The numbers that follow are not calculations or measurements: all are machine-learned estimates of what the specified method would give. Some random noise has been added.

As for an overlayer of Rh (001) on A-type sesquioxide-type La₂O₃ (0001) with 6.5 Cl atoms per square nanometre at the buried interface (remark: not checked against measurements), the film-substrate work of separation (including relaxation, with the impurity remaining on the surface where it is more stable) with ML-estimated r2SCAN comes out at about 0.4 J/m2.
Based on ML-estimated r2SCAN, the relaxed work of separation (cost per unit area of detaching the film, with the impurity on the more favourable face) for the NiAl (110)/Co2Si-type Ni₂Si (210) stack with N at an areal density of 10.5 nm^-2 between the layers (remark: not checked against measurements) is estimated at 1.9 J/m2.
In the ML-estimated r2SCAN description of Al₃Sc (111) bonded to FeB-type HfSi (210) with 4.7 B atoms per square nanometre in between (remark: not checked against measurements), the relaxed work of adhesion is 2.14 J/m2.
In the ML-estimated r2SCAN description of the interface between Li (110) and ζ-Fe2N-type Mo₂C (111) containing S at a dose of 3.1e14 cm^-2 (remark: not checked against measurements), the impurity-modified work of separation is 2.2 J/m2.
Method: ML-estimated r2SCAN+rVV10; property: interfacial work of separation; structure: a film of Ru (0001) on CuAl2-type Ni₂B (101) with 9.4e14 H atoms per square centimetre at the interface (remark: this method has passed no lab check, and failed one on pairs that react); value: about 3.45 J/m2.
At the ML-estimated r2SCAN+rVV10 level, the relaxed work of separation (cost per unit area of detaching the film, with the impurity on the more favourable face) for the interface between V (110) and V-terminated 211 MAX-type V₂AlC (0001) containing N at a coverage of 1/2 ML (remark: this method has passed no lab check, and failed one on pairs that react) is about 5.29 J/m2.
The work of separation after relaxation obtained with ML-estimated r2SCAN+rVV10 for the interface between Pt (001) and delafossite-type PdCoO₂ (011̄2) containing 11.6 S atoms per square nanometre (remark: this method has passed no lab check, and failed one on pairs that react) is 1.27 J/m2.
According to ML-estimated r2SCAN, the interfacial work of separation for NiAl (110)/fluorite-type ThO₂ (111) with 1.3e15 atoms/cm² of C between film and substrate (remark: not checked against measurements) equals 0.13 J/m2.
If you need the relaxed separation work (lower of the values for leaving the impurity on the film or on the substrate) for the Pd (001)/wolframite-type InTaO₄ (1̄11) stack with 9.8 Cl atoms per square nanometre between the layers (remark: this method failed a lab check: a work of adhesion's change between two substrates), ML-estimated r2SCAN+rVV10 gives 0.59 J/m2.
System: B-terminated aluminium diboride-type AlB₂ (0001) covered first with a sheet density of 3.7e14 O atoms per cm² and then with Cd (0001) (remark: not checked against measurements); functional: ML-estimated r2SCAN; relaxed work of separation: 0.6 J/m2.
ML-estimated r2SCAN puts the work of separation (relaxed separated slabs minus the joined interface, per unit area, with the impurity on its preferred side) for Ta-terminated 211 MAX-type Ta₂AlC (0001) covered first with O at 0.59 monolayer coverage and then with TiN (001) (remark: not checked against measurements) at 0.65 J/m2.
